Values estimated by a neural network

Crystal & Space group & Case & Method & Remark & Result \\
\hline
Ca$_2$PO$_2$(AsO$_4$) & No. 63 & - & ML-r2SCAN & - & static permittivity 8.3 \\
HfGaSb$_2$Te$_6$As$_2$ & No. 38 & (2 1 1) surface & ML-r2SCAN+rVV10 & - & surface energy 0.33 J/m2 \\
AgCuIn$_2$Bi$_2$S$_2$ & No. 5 & V$_{Bi}$[0] center, Bi-rich & ML-r2SCAN+rVV10 & - & defect formation energy 0.87 eV \\
ScCoNiSi$_2$ & No. 119 & - & ML-r2SCAN & - & bulk modulus 159 GPa \\
KNaThF$_6$ & No. 147 & (0001) surface, from the bulk band edges & ML-HSE06 & - & ionization energy 8.83 eV \\
Cl$_2$AlCrO$_8$ & No. 65 & at 300 K & ML-r2SCAN & - & isotopically pure lattice thermal conductivity 13.6 W/(m K) \\
NdMgO & No. 129 & - & ML-HSE06 & 4f levels left out & predicted band gap 0.00 eV \\
Cu(111) in contact with baddeleyite-type ZrO$_2$(111) & - & - & ML-r2SCAN+rVV10 & this method failed a lab check & work of separation 0.95 J/m² \\
SrCuPtIn & P-3m1 & - & ML-r2SCAN & - & plasma frequency 5.37 eV \\
amorphous silicon lanthanum oxide (Si$_{0.5}$La$_{0.5}$O$_{1.75}$) & - & - & ML-HSE06 & a learned potential made the glass & predicted gap with tail states 5.71 eV \\
PaAl$_3$Ge & No. 107 & - & ML-r2SCAN & - & bulk modulus 96 GPa \\
CdSnSCl2 & Cmcm & - & ML-r2SCAN+rVV10 & - & mean electron mass 0.55 m_e \\